# Surrogate-model predictions for real and hypothetical materials (not first-principles results)

* monoclinic KHg2Br5 (potassium mercury bromide) (P21/m): ML-r2SCAN+rVV10 (remark: without LO-TO splitting) highest zone-center phonon 241 cm-1
* amorphous As24Ga9Ge8S30Se29: an ML model of a learned potential density 3.72 g/cm³
* Ra4La2SnSbRuO14 (P-1), Ru and Sb on each other's sites, charge: 0: ML-r2SCAN energy to exchange two nearby atoms 0.03 eV
* cubic BeIn2S4 (beryllium indium sulfide) (Fd-3m), for T = 300 K: ML-r2SCAN isotopically pure lattice thermal conductivity 5.3 W/(m K)
* Na2LiSc3S6 (C2/m): ML-r2SCAN electron effective mass 0.70 m_e
* NaCl-type cupric oxide, (311) face, from the bulk band edges: ML-HSE06 ionization potential 6.29 eV
* tetragonal Ag1 In2 P1 Se2 (I-4m2): ML-HSE06 predicted band gap 0.88 eV
* Rb5GaO4 (Pmmn): ML-r2SCAN (remark: without LO-TO splitting) highest zone-center phonon 577 cm-1